Machine-learning estimates, not calculations

orthorhombic HfSi2 (010) grown on cubic Mo3Ge (100) by ML-r2SCAN+rVV10 → work of interfacial separation 4.85 J m⁻²